Surrogate-model predictions

Os(0001) [P6$_{3}$/mmc]/Ru$_{5}$Si$_{3}$(100) [Pbam]
functional: ML-predicted r²SCAN+rVV10
work per unit area to separate the interface into two free surfaces: 5.08 J/m²

Zr$_{3}$Te(101) [I$\bar{4}$]/Mo(110) [Im$\bar{3}$m]
functional: ML-predicted r²SCAN+rVV10
work per unit area to separate the interface into two free surfaces: 3.38 J/m²

R-3m PdCoO2(01-15) on Fm-3m HgPo(110)
functional: ML-predicted r²SCAN+rVV10
work per unit area to separate the interface into two free surfaces: 1.9 J/m²

TaN(11$\bar{2}$0) [P$\bar{6}$2m]/ZrW$_{2}$(111) [Fd$\bar{3}$m]
functional: ML-predicted r²SCAN+rVV10
work per unit area to separate the interface into two free surfaces: 4.39 J/m²

MoO$_{2}$(001) [P4$_{2}$/mnm]/TiSi(110) [Pnma]
functional: ML-predicted r²SCAN+rVV10
work per unit area to separate the interface into two free surfaces: 2.28 J/m²

TiIr$_{3}$(100) [Pm$\bar{3}$m]/As$_{2}$Te$_{3}$(001) [C2/m]
functional: ML-predicted r²SCAN+rVV10
remark: this method failed a lab check: work of separation
work per unit area to separate the interface into two free surfaces: 3 J/m²

Al$_{3}$Sc(111)/B-terminated TaB$_{2}$(0001) stack
functional: ML-predicted r²SCAN+rVV10
remark: this method has passed no lab check, and failed one on pairs that react
reversible work per unit area to separate the interface into two free surfaces: 2.82 J/m²

Zr$_{2}$Ni(211) [I4/mcm]/PtSi(101) [Pnma]
functional: ML-predicted r²SCAN+rVV10
work per unit area to separate the interface into two free surfaces: 4.01 J/m²

MgCu$_{2}$(100) [Fd$\bar{3}$m]/WSi$_{2}$(001) [I4/mmm]
functional: ML-predicted r²SCAN+rVV10
work per unit area to separate the interface into two free surfaces: 2.97 J/m²

Fm-3m Cu(100) on Pm-3m HoHg(100)
functional: ML-predicted r²SCAN+rVV10
work per unit area to separate the interface into two free surfaces: 2.97 J/m²

Pm-3n V3Sb(110) on Im-3m W(110)
functional: ML-predicted r²SCAN+rVV10
work per unit area to separate the interface into two free surfaces: 6.04 J/m²

TaSe$_{3}$(10$\bar{2}$) [P2$_{1}$/m]/V$_{5}$Si$_{3}$(101) [I4/mcm]
functional: ML-predicted r²SCAN+rVV10
work per unit area to separate the interface into two free surfaces: 2.15 J/m²

TaN(100) [Fm$\bar{3}$m]/Cu$_{2}$ZnSiS$_{4}$(110) [Pmn2$_{1}$]
functional: ML-predicted r²SCAN+rVV10
remark: this method failed a lab check: work of separation
work per unit area to separate the interface into two free surfaces: 1.02 J/m²

B$_{6}$P(01$\bar{1}$2) [R$\bar{3}$m]/Sc$_{2}$O$_{2}$S(0001) [P6$_{3}$/mmc]
functional: ML-predicted r²SCAN+rVV10
work per unit area to separate the interface into two free surfaces: 1.84 J/m²

I4/mmm TiAl3(001) on Fd-3m TiW(111) [bcc (111)]
functional: ML-predicted r²SCAN+rVV10
work per unit area to separate the interface into two free surfaces: 3.92 J/m²

Pb(111)/Ti$_{5}$Si$_{3}$(10$\bar{1}$0) stack
functional: ML-predicted r²SCAN+rVV10
remark: this method has passed no lab check, and failed one on pairs that react
reversible work per unit area to separate the interface into two free surfaces: 1.58 J/m²

P4/mcc TaTe4(100) on I4/mcm V5Si3(100)
functional: ML-predicted r²SCAN+rVV10
work per unit area to separate the interface into two free surfaces: 2.68 J/m²

I4/mmm WSi2(001) on Pm-3m CoGa(110)
functional: ML-predicted r²SCAN+rVV10
work per unit area to separate the interface into two free surfaces: 3.25 J/m²

TiRe(110) [Pm$\bar{3}$m]/IrSi(101) [Pnma]
functional: ML-predicted r²SCAN+rVV10
work per unit area to separate the interface into two free surfaces: 5.66 J/m²

P63/mmc Co(10-10) on Cmce Ga(111)
functional: ML-predicted r²SCAN+rVV10
work per unit area to separate the interface into two free surfaces: 3.23 J/m²

Sc$_{2}$C(0001) [P$\bar{3}$m1]/MgGeP$_{2}$(100) [I$\bar{4}$2d]
functional: ML-predicted r²SCAN+rVV10
remark: this method failed a lab check: work of separation
work per unit area to separate the interface into two free surfaces: 2.63 J/m²

W(110)/B-terminated MgB$_{2}$(10$\bar{1}$4) stack
functional: ML-predicted r²SCAN+rVV10
remark: this method has passed no lab check, and failed one on pairs that react
reversible work per unit area to separate the interface into two free surfaces: 3.55 J/m²

YB$_{6}$(110) [Pm$\bar{3}$m]/Na(110) [Im$\bar{3}$m]
functional: ML-predicted r²SCAN+rVV10
work per unit area to separate the interface into two free surfaces: 1.6 J/m²

Fd-3m LuRh2(111) on Pm-3m TiIr3(100)
functional: ML-predicted r²SCAN+rVV10
work per unit area to separate the interface into two free surfaces: 5.01 J/m²

cubic Mo3Si(100)/cubic Tl2PtCl6(111) interface
functional: ML-predicted r²SCAN+rVV10
remark: this method failed a lab check: work of separation
work per unit area to separate the interface into two free surfaces: 1.69 J/m²

LuS(100) [Fm$\bar{3}$m]/LaSb(100) [Fm$\bar{3}$m]
functional: ML-predicted r²SCAN+rVV10
work per unit area to separate the interface into two free surfaces: 0.81 J/m²

Ni(001)/zinc blende-structured BN(110) stack
functional: ML-predicted r²SCAN+rVV10
remark: this method failed its lab check
reversible work per unit area to separate the interface into two free surfaces: 2.33 J/m²

HfMo$_{2}$(100) [Fd$\bar{3}$m]/Pt(110) [Fm$\bar{3}$m]
functional: ML-predicted r²SCAN+rVV10
work per unit area to separate the interface into two free surfaces: 6.66 J/m²

W$_{2}$C(101) [Pbcn]/Hf$_{2}$S(0001) [P6$_{3}$/mmc]
functional: ML-predicted r²SCAN+rVV10
work per unit area to separate the interface into two free surfaces: 5.36 J/m²

Fm-3m Cu(110) on P63/mmc Pt2B(10-10)
functional: ML-predicted r²SCAN+rVV10
work per unit area to separate the interface into two free surfaces: 3.06 J/m²

YSi$_{2}$(10$\bar{1}$0) [P6/mmm]/ZnAl$_{2}$Te$_{4}$(100) [I$\bar{4}$]
functional: ML-predicted r²SCAN+rVV10
remark: this method failed a lab check: work of separation
work per unit area to separate the interface into two free surfaces: 0.23 J/m²

Bi$_{2}$Ir$_{2}$O$_{7}$(100) [Fd$\bar{3}$m]/MnSe(100) [Fm$\bar{3}$m]
functional: ML-predicted r²SCAN+rVV10
remark: this method failed a lab check: work of separation
work per unit area to separate the interface into two free surfaces: 1.18 J/m²